| Crystal | Space group | Case | Theory | Remark | Result |
|---|---|---|---|---|---|
| R-3m Sb(0001) on P-3m1 CaMg2Bi2(0001), fit 2 | - | - | ML-r2SCAN+rVV10 with HSE06 band edges | this method failed a lab check | n-type Schottky barrier 1.06 eV |
| Bi<sub>2</sub>ZrO<sub>5</sub> | P2<sub>1</sub>/c | - | ML-r2SCAN | - | enthalpy of formation -2.18 eV atom⁻¹ |
| CuAlS<sub>2</sub>(101) on Bi<sub>2</sub>Al<sub>4</sub>O<sub>9</sub>(100) | - | - | ML-r2SCAN+rVV10 with HSE06 band edges | - | valence-band offset (film minus the substrate) 1.20 eV |
| Zr<sub>2</sub>CdN | P6<sub>3</sub>/mmc | (10-11) surface plane | an ML model of the study of adsorption in HSE06 (starting from r2SCAN's structures) | - | HSE06 adsorption energy of CO -2.59 eV |
| CdSc<sub>2</sub>Se<sub>4</sub> | Fd-3m | 300 K | ML-r2SCAN | - | isotopically pure lattice thermal conductivity 4.6 W/mK |
| Se<sub>63</sub>Ru<sub>21</sub>Si<sub>16</sub> glass | - | - | ML-r2SCAN+D3 | a learned potential made the glass | estimated bandgap without tail states 1.72 eV |
| amorphous Ge25Si44Te25Se6 | - | - | ML-r2SCAN+D3 | a learned potential made the glass | formation energy E<sub>f</sub> -0.02 eV atom⁻¹ |
| amorphous Al89Si7Zr4 oxynitride with 76% N | - | - | ML-r2SCAN+rVV10 | a learned potential made the glass | modulus of elasticity in tension 219 GPa |
| Be<sub>2</sub>Si<sub>5</sub>O<sub>12</sub> | P-43m | - | ML-r2SCAN | - | optical dielectric constant 2.20 |
| Hf6MnPt2 | Amm2 | - | ML-r2SCAN | - | plasma frequency 2.40 eV |
| NbV5Sb2 | P-4m2 | (112) surface | ML-PBEsol | - | E<sub>vac</sub> − E<sub>F</sub> 4.00 eV |
| P63/mcm Ti5Si3(10-11) on R-3m Bi2Se3(0001) | - | - | ML-r2SCAN+rVV10 with HSE06 band edges | this method failed a lab check | n-type Schottky barrier -0.52 eV |
| NbIn31Ni32 | P-43m | - | ML-r2SCAN | - | B<sub>0</sub> 128 GPa |
| Fm-3m Rb2O(110) on F-43m AlSb(110), fit 2 | - | - | ML-r2SCAN+rVV10 with HSE06 band edges | - | valence-band offset (film minus the substrate) -1.07 eV |
| K<sub>2</sub>Ca<sub>2</sub>Si<sub>2</sub>O<sub>7</sub> | C2/m | silicon-on-calcium antisite defect (Si<sub>Ca</sub>), growth conditions giving the lowest defect formation energy | ML-r2SCAN with HSE06 band edges | further charges may be stable | ΔH<sub>f</sub> (E<sub>F</sub> = E<sub>VBM</sub> + E<sub>g</sub>/2) 2.23 eV |
| Mg<sub>2</sub>ReAu | I4/mmm | (110) surface plane | ML-r2SCAN | - | E<sub>vac</sub> − E<sub>F</sub> 3.94 eV |
| Se<sub>53</sub>Ge<sub>34</sub>In<sub>13</sub> glass | - | - | ML-r2SCAN with HSE06's shift | a learned potential made the glass; this method failed a lab check | estimated Tauc gap 0.85 eV |
| In<sub>x</sub>Al<sub>1−x</sub>P (x = 0.1875)/Al<sub>x</sub>Ga<sub>1−x</sub>P (x = 0.625) (substrate: GaP(001)) | - | - | ML-HSE06 + SOC | this method failed a lab check | conduction-band offset (second layer minus the first layer) 0.16 eV |
| Ti<sub>2</sub>CCl<sub>2</sub>–MoSSe monolayer (Se side down) interface | - | - | ML-r2SCAN+rVV10 | - | W<sub>ad</sub> (unrelaxed) 0.29 J/m² |
| P-1 CaGe2O5(010) on P63mc CdS(0001)A | - | - | ML-r2SCAN+rVV10 | this method failed a lab check | work of separation per unit area 0.80 J/m² |
| monolayer WSi2N4 on NbN(100) | - | - | ML-r2SCAN+rVV10 | - | W<sub>ad</sub> (unrelaxed) 0.57 J/m² |
| Y4Co3FeO12 | P-1 | - | ML-HSE06 | - | estimated VBM–CBM gap 2.90 eV |
| Ti<sub>3</sub>WCo<sub>2</sub> | P4/mmm | - | ML-r2SCAN | - | estimated VBM–CBM gap 0.00 eV |
| P<sub>2</sub>O<sub>5</sub>-GeO<sub>2</sub>-SiO<sub>2</sub> glass (molar ratio 75.4:12.3:12.3) | - | - | ML-r2SCAN+rVV10 | a learned potential made the glass | dens. 2.63 g/cc |
| Pb<sub>2</sub>SnS<sub>4</sub> | Pbam | - | ML-r2SCAN+rVV10 | - | B<sub>0</sub> 42.0 GPa |
| CsHgGeSe<sub>3</sub> | C2/m | - | ML-r2SCAN | - | shear modulus μ 7.7 GPa |
| SnF<sub>4</sub>(001) on Li<sub>3</sub>P(0001) | - | - | ML-r2SCAN+rVV10 with HSE06 band edges | - | valence-band offset (film minus the substrate) -5.29 eV |
| AgGaSe<sub>2</sub> | I-42d | neutral selenium vacancy (V<sub>Se</sub>), Se-rich | ML-r2SCAN | - | defect formation enthalpy ΔH<sub>f</sub> 2.44 eV |
| glassy Cu<sub>77</sub>Ta<sub>18</sub>Hf<sub>5</sub> | - | - | ML-r2SCAN | a learned potential made the glass | dens. 11.23 g/cc |
| Al<sub>11</sub>InF<sub>36</sub> | P1 | - | ML-r2SCAN | - | enthalpy of formation -3.74 eV atom⁻¹ |
| BeTi<sub>2</sub>O<sub>5</sub> | Cc | - | ML-r2SCAN | - | effective mass of a hole (m*<sub>h</sub>) 2.95 m0 |
| Mg(0001) on MgAl2O4(001) (spinel structure) | - | - | ML-r2SCAN+rVV10 with HSE06 band edges | - | n-type Schottky barrier 2.34 eV |